At the ML-r2SCAN+rVV10 with HSE06 band edges level, ML ZrS2 on a PtTe electrode (remark: this method failed a lab check) shows an electron barrier of 0.29 eV. According to ML-r2SCAN+rVV10 with HSE06 band edges, ML MoSSe (Se side down) on an AuAl2(111) electrode (remark: this method failed a lab check) has an electron barrier of 0.73 eV. At the ML-r2SCAN+rVV10 with HSE06 band edges level, ML WSe2 on a NiTe2 electrode (remark: this method failed a lab check) shows an electron barrier of 1.06 eV. At the ML-r2SCAN+rVV10 with HSE06 band edges level, ML ZrNCl on a V(110) electrode (remark: this method failed a lab check) shows an electron barrier of -0.18 eV. At the ML-r2SCAN+rVV10 with HSE06 band edges level, ML GeS on an AuAl2(111) electrode (remark: this method failed a lab check) shows an electron barrier of 0.96 eV. At the ML-r2SCAN+rVV10 with HSE06 band edges level, monolayer h-BN on Nb(110) (remark: this method failed a lab check) shows an electron barrier of 1.95 eV. According to ML-r2SCAN+rVV10 with HSE06 band edges, ML SnO on a Td-WTe2 electrode (remark: this method failed a lab check) has an electron barrier of 2.48 eV. According to ML-r2SCAN+rVV10 with HSE06 band edges, ML SnS on an Al(110) electrode (remark: this method failed a lab check) has an electron barrier of 0.75 eV.